# Predictions of a model fitted to DFT for known or invented materials

formula & space group & case & method & remark & result \\
\hline
HgVO3 & Cm & at 300 K & ML-r2SCAN meta-GGA & - & κ$_{L}$ (isotopically pure) 2.07 W/mK \\
cubic LaW & Pm$\bar{3}$m & (110) face & ML-r2SCAN meta-GGA & - & workfunction 2.81 eV \\
GaSb/In$_{0.5}$Al$_{0.5}$As heterojunction on GaAs(001) & - & - & ML-HSE06 + SOC & this method failed a lab check & VBM of GaSb relative to In$_{0.5}$Al$_{0.5}$As 1.28 eV \\
hexagonal B$_{3}$Nb$_{4}$Si & P6$_{3}$/mmc & Si_Nb + Nb_Si antisite pair, charge: 0 & ML-r2SCAN meta-GGA & - & close anti-site pair energy 4.32 eV \\
orthorhombic Pd$_{4}$Si$_{4}$Y$_{3}$ & Immm & (114) face & ML-r2SCAN meta-GGA & - & adsorption energy E$_{ads}$ of F at the r2SCAN level -2.24 eV \\
FeAsO4·H2O & C2/c & - & ML-HSE06 hybrid DFT & without LO-TO splitting & maximum zone-center phonon frequency (no LO-TO splitting) 3149 cm-1 \\
BaTiO$_{3}$/Sr$_{0.5}$Pb$_{0.5}$Zr$_{0.75}$Ti$_{0.25}$O$_{3}$ heterojunction on PbZr$_{0.75}$Ti$_{0.25}$O$_{3}$(001) & - & - & an ML model of a dielectric-dependent hybrid + SOC & this method failed a lab check & VBM of BaTiO$_{3}$ relative to Sr$_{0.5}$Pb$_{0.5}$Zr$_{0.75}$Ti$_{0.25}$O$_{3}$ -0.49 eV \\
orthorhombic AgMgSn & Pnma & (111) face & ML-r2SCAN+rVV10 & - & surface energy γ 0.81 J/m² \\
orthorhombic In$_{2}$P$_{4}$Sr$_{3}$ & Pnnm & substitutional zinc on the indium site (Zn$_\text{In}$) & ML-HSE06 hybrid DFT & further charges may be stable & (0/−) CTL above the VBM 0.04 eV \\
Sc2In2Ag2Se7 & Imm2 & - & ML-r2SCAN meta-GGA & - & heat of formation -1.02 eV per atom \\
orthorhombic CoFe$_{15}$Ga$_{11}$Ti$_{3}$ & Fmm2 & - & ML-DFT (PBEsol) & - & estimated band-gap energy 0.00 eV \\
β-Al1.25In0.5Ga0.25O3/β-Al0.75In0.25GaO3 on β-AlGaO3(−201) & - & - & an ML model of a dielectric-dependent hybrid + SOC & this method failed a lab check & CBM of β-Al$_{0.75}$In$_{0.25}$GaO$_{3}$ relative to β-Al$_{1.25}$In$_{0.5}$Ga$_{0.25}$O$_{3}$ -0.05 eV \\
tetragonal Co$_{3}$Hf$_{2}$Si$_{4}$ & I4/mmm & - & ML-HSE06 hybrid DFT & - & estimated band-gap energy 0.00 eV \\
ZrO$_{2}$ with a crystalline Y$_{3}$TaC$_{4}$ metal gate & - & - & ML-r2SCAN meta-GGA & a learned potential made the glass; this method failed a lab check & EWF 3.57 eV \\
LaNi2Cu10 & Fmmm & (001) surface & an ML model of the study of adsorption in HSE06+D4 (starting from r2SCAN's structures) & - & HSE06+D4 adsorption energy of nitrogen -0.24 eV \\
Os(0001) bonded to polar orthorhombic hafnia-structured ZrO$_{2}$(210) & - & - & ML-r2SCAN+rVV10 & this method failed a lab check & work of separation W$_{sep}$ 1.50 J/m² \\
Re(0001) bonded to ZnF$_{2}$(110) & - & - & ML-r2SCAN+rVV10 with HSE06 band edges & - & Φ$_{Bn}$ 1.77 eV \\
Sr(001) bonded to NaTaO$_{3}$(010) & - & - & ML-r2SCAN+rVV10 with HSE06 band edges & - & Φ$_{Bn}$ -0.13 eV \\
orthorhombic CuHfInS$_{4}$ & Imma & T/K = 300 & ML-r2SCAN meta-GGA & - & κ$_{L}$ (isotopically pure) 2.94 W/mK \\
triclinic AcAu$_{2}$Ga$_{16}$Ir$_{3}$Sr$_{4}$ & P1 & - & ML-r2SCAN meta-GGA & - & intrinsic resistivity at 300 K 54 uOhm cm \\
PtTe$_{2}$/N-terminated diamond(110) stack & - & - & ML-r2SCAN with HSE06 band edges & this method failed a lab check & Φ$_{Bn}$ 2.27 eV \\
TaVSiO7 & P213 & - & ML-r2SCAN meta-GGA & - & estimated band-gap energy 3.20 eV \\
monoclinic Bi$_{8}$Nb$_{4}$Pb$_{2}$Te$_{17}$ & Cm & - & ML-r2SCAN+rVV10 & - & heat of formation -0.34 eV per atom \\
tetragonal In$_{3}$Ni$_{2}$PdZr$_{12}$ & I4/m & - & ML-r2SCAN meta-GGA & - & heat of formation -0.30 eV per atom \\
BaV on amorphous ZrO2 & - & - & ML-r2SCAN meta-GGA & a learned potential made the glass & unrelaxed work of adhesion 2.87 J/m² \\
Zn(0001) bonded to GaN(10$\bar{1}$0) & - & - & ML-r2SCAN+rVV10 with HSE06 band edges & - & Φ$_{Bn}$ 1.17 eV \\
Na10Si4O13 & P-1 & Si vacancy & ML-r2SCAN with HSE06 band edges & further charges may be stable & (0/−) CTL above the VBM 2.67 eV \\
Tc2Te3Se & Pmn21 & - & ML-r2SCAN meta-GGA & - & high-frequency dielectric constant ε$_{∞}$ (r2SCAN) 18.0 \\
Ba15Fe6Hg4Ir2Rh3 & Pnma & - & ML-r2SCAN meta-GGA & - & shear modulus G 10.8 GPa \\
non-crystalline TiO$_{2}$-TeO$_{2}$-Ta$_{2}$O$_{5}$ (molar ratio 48.6:35.8:15.6) & - & - & ML-r2SCAN with HSE06's shift & a learned potential made the glass; this method failed a lab check & estimated Tauc-plot optical bandgap 3.87 eV \\
Mg6In3Al & P-3m1 & (01-14) surface & ML-RPBE & - & H adsorption energy (RPBE) 0.01 eV \\
tetragonal CaO$_{3}$Ti & I4/mcm & - & ML-r2SCAN meta-GGA & - & electron band mass 0.79 m0 \\